Output of a DFT surrogate

GaVSe₂O₈ (Pnc2, no. 30) by ML-hybrid DFT (HSE06) => estimated energy band gap 3.37 eV
LaAgZnSO₆ (P2₁, no. 4) by ML-DFT (r2SCAN) => enthalpy of formation -1.90 eV/atom